Learned estimates of DFT results for possibly hypothetical materials (not simulated directly)

When amorphous Mo74Co26 alloy (at.%) is calculated with ML-r2SCAN (remark: a learned potential made the glass), the formation energy relative to the pure elements is 0.3 eV per atom.